Estimates from a network trained on simulations for materials that may not exist (not first-principles results):

Within ML-DFT (r2SCAN), Cr2LiNdO8 in P-3m1 is found to have a hole eff. mass of 3.3 m0.